Within ML-r2SCAN+rVV10 with HSE06 band edges, a titanium aluminide (101)/cubic cadmium selenide (110) Schottky contact, lattice match 3 (remark: this method failed a lab check) is found to have a p-type Schottky barrier of 1.8 eV.
Within ML-r2SCAN with spin–orbit coupling, AgBaNdSe₃ [Cmcm] (remark: 4f levels left out) is found to have a r2SCAN gap with SOC of 1.6 eV.
ZnSiAs2 [I-42d] was studied in ML-r²SCAN, where its lattice vibrational free energy at 1000 K equals -346 meV atom⁻¹.
Sc2AgIn3 [R3m] was studied in ML-r²SCAN, where its ρλ along the worst axis equals 32 ×10⁻¹⁶ Ω m².
S₅SbSc₆ [I4̄3d] was studied in ML-r²SCAN, where its density of states at the Fermi energy equals 0.55 per eV per atom.
Within ML-r2SCAN+rVV10, KY4Hg2C2Cl6 [Pmc21] is found to have an interband part of Im ε(ω) at a photon energy of 1.25 eV of 1.8.
H₃RbSi [Pnma] was studied in ML-r²SCAN, where its highest polar LO phonon frequency equals 2035 1/cm.
LaLiRu [Imma] was studied in ML-r²SCAN, where its reflectivity at 650 nm equals 57 %.
La18TiAlAu4 [Cm] was studied in ML-r²SCAN, where its second-order elastic constant C44 equals 18 GPa.
In₁₆Ir₉Sc₄V₃ [P312] was studied in ML-r²SCAN, where its lowest of the three principal unscreened plasma energies equals 1.5 eV.
Within ML-r²SCAN, Co₂S₃Sn [P3̄m1] is found to have an rms electron group velocity at E_F of 3.4 ×10⁵ m/s.
PbFe3(AsO4)(SeO4)(OH)6 [R3m] was studied in ML-r2SCAN+U, where its spontaneous magnetization equals 0.01 T.